formula; symmetry; system; functional; remark; result
monoclinic LiMg4GaAs4; No. 4; -; ML-r²SCAN; -; incompressibility 53 GPa
tetragonal CuIn2PS2; No. 119; hydrogen interstitial defect; ML-HSE; further charges may be stable; ε(+/0) − Ev 1.0 eV
hexagonal Hf; No. 194; dilute solid solution of lanthanum; ML-r²SCAN; -; E_sol relative to the pure solute element 1.1 eV
orthorhombic PtB2; No. 59; -; ML-GGA-PBEsol; -; estimated E_gap 0.0 eV